Estimated by a model fitted to DFT

Formula  Symmetry  Case  Functional  Result
GaAs  F-43m  interstitial Bi in charge state -1, zinc-blende  ML-r2SCAN  energy barrier for diffusion (excluding formation) 1.03 eV
4H-SiC  -  first-neighbour pair formed by a single Hf atom replacing C and the S_C substitutional defect  estimated HSE06  Fermi-level-dependent binding energy at the conduction band's bottom 0.4 eV